# Approximate values from a learned model for known or invented materials (not calculations)

formula, theory, remark, material density [g/cm³]
amorphous Ge60Ga17Te18Se5, ML-r2SCAN+rVV10, a learned potential made the glass, 5.3
amorphous Ge39Sn32Zn29 oxide, ML-r2SCAN+rVV10, a learned potential made the glass, 5.4
"amorphous SiO₂–Nb₂O₅ (93 mol% SiO₂, 7 mol% Nb₂O₅)", ML-r2SCAN+rVV10, a learned potential made the glass, 2.5
amorphous Ge₄₆Te₂₀Se₃₄ (at.%), ML-r2SCAN+rVV10, a learned potential made the glass, 5.0
amorphous B64Si20Ta16 oxide, ML-r2SCAN+rVV10, a learned potential made the glass, 3.1
"amorphous SiO₂–La₂O₃–TiO₂ (49.4 mol% SiO₂, 23.5 mol% La₂O₃, 27.2 mol% TiO₂)", ML-r2SCAN+rVV10, a learned potential made the glass, 4.4
amorphous Ge₁₉Sb₄₇Te₈S₂₆ (at.%), ML-r2SCAN+rVV10, a learned potential made the glass, 5.1
"amorphous Nb₂O₅–Bi₂O₃ (72 mol% Nb₂O₅, 28 mol% Bi₂O₃)", ML-r2SCAN+rVV10, a learned potential made the glass, 5.5